Estimates, from a fitted model

# ML-estimated enthalpy of formation ΔH_f [eV/at.]; ML-estimated melting point [kelvins]
Ti4Sn3, -0.48 1766
hexagonal NbAl2 (#194), -0.41 1963
Li3Be, 0.08 541
Mn3As0.1N1.85, -0.41 1583
Eu4Se9, -1.58 1486
cadmium selenate, -1.09 1045
Cs2Se, -1.32 919
dicobalt trioxide, -1.27 1777
SnPd2, -0.60 1406
HfF2, -3.06 1484
YbMn4Al8, -0.31 1469
HfN1.29As0.04, -1.77 2660
Rb3Ga2PbCl11, -1.70 681
Cd7Sc6Se13Te3, -1.22 1423
PrRuO3, -2.45 1948
Cs6Zr3Sb2Cl2F34, -2.85 643
Mg9V4Mo3O28, -2.60 1407
Ag3Bi7Se12, -0.30 987
Bi4CO4, -0.91 908
monoclinic gallium(III) hydride (#12), 0.18 239
ZnGe2, 0.02 647
NaZnHPdF8, -2.07 687
MnSe6O13, -1.02 743
Mn2Zn3Co6, -0.13 1389